crystal & space group & system & method & lattice thermal conductivity (c) [W/(m K)] \\
\hline
orthorhombic HfBAsO$_{6}$ & #46 & absolute temperature 300 K & ML-r²SCAN & 5.4 \\
monoclinic BaAlTe$_{2}$ & #6 & absolute temperature 300 K & ML-r²SCAN+rVV10 & 1.07 \\
monoclinic Mg$_{2}$Ge$_{3}$O$_{8}$ & #12 & absolute temperature 300 K & ML-r²SCAN & 24.2 \\
SmMn(SeO3)2Br & P-1 & at 300 K & ML-r²SCAN+U & 1.29 \\